{"formula": "AlRh3La2", "sg": "Cmcm", "xc": "ML-r²SCAN+rVV10", "bulk modulus B [GPa]": 113}
{"formula": "LaPt5 on ZnS(110)", "xc": "ML-r²SCAN", "interfacial energy γ [J m⁻²]": 0.59}
{"formula": "Au(111)/LaScO3(010)", "xc": "ML-r²SCAN+rVV10", "remark": "this method failed a lab check", "work of separation [J m⁻²]": 1.03}
{"formula": "junction between NaNbO3 and PbTi0.5Sn0.5O3 (substrate: PbSnO3(001))", "xc": "an ML model of a dielectric-dependent hybrid with spin–orbit coupling", "remark": "this method failed a lab check", "VBO (NaNbO3 − PbSn0.5Ti0.5O3) [eV]": -0.53}
{"formula": "Gd3Lu4ScH8O8", "sg": "P21/c", "case": "neutral missing oxygen atom, O-rich regime", "xc": "ML-r²SCAN", "ΔE_f [eV]": 6.43}
{"formula": "Zr2Se3 glass", "xc": "ML-r²SCAN+rVV10", "remark": "a learned potential made the glass", "Young modulus [GPa]": 59}
{"formula": "amorphous Y54Si23Ti23 oxide", "xc": "ML-r²SCAN+rVV10", "remark": "a learned potential made the glass", "material density [g/cm3]": 4.37}
{"formula": "trigonal Si3N4(10-10)/orthorhombic Ba2PdF6(100) heterointerface", "xc": "ML-r²SCAN+rVV10 with HSE06 band edges", "VBO (Si3N4 − Ba2PdF6) [eV]": 1.47}